NpIClF (R3m, No. 160)
functional: ML-r²SCAN+rVV10
formation energy with spin-orbit coupling: -2.70 eV/atom